Key facts about Ni0.243Mn2.187Fe0.47Ca0.12Al1.98Si3O12
• ML-estimated shear modulus: 89 GPa

Key facts about Cs3Ga2Br9
• ML-estimated volume per atom: 37.0 Å³

Key facts about Ag2CuSbS3
• ML-estimated fundamental band gap: 1.06 electron volts

Key facts about Li7B2
• ML-estimated formation enthalpy per atom: -0.08 eV/atom

Key facts about Cs0.8K0.2
• ML-estimated elastic constant c12: 3.10 GPa

Key facts about PIO
• ML-estimated fundamental band gap: 3.17 electron volts

Key facts about Hf3Sb4Rh3
• ML-estimated fundamental band gap: 0.63 electron volts

Key facts about Cd2Si [Fm-3m]
• ML-estimated formation enthalpy per atom: 0.19 eV/atom

Key facts about Ho3AlO6 (Cmc2_1)
• ML-estimated volume per atom: 13.66 Å³

Key facts about SrNb2V4
• ML-estimated coefficient of thermal expansion: 5.1 ppm/K

Key facts about europium tantalate
• ML-estimated fundamental band gap: 4.02 electron volts

Key facts about KNa2In0.01B0.99O3
• ML-estimated fundamental band gap: 4.75 electron volts